Properties predicted by machine learning for known or invented materials (not simulated directly):

In₀.₁₂₅Al₀.₇₅Ga₀.₁₂₅N/Ga₀.₇₅In₀.₂₅N heterostructure, pseudomorphic on GaN(0001) by ML-HSE06+SOC (remark: this method failed a lab check) => valence band offset ΔEv (positive if lower in the second layer) -0.63 eV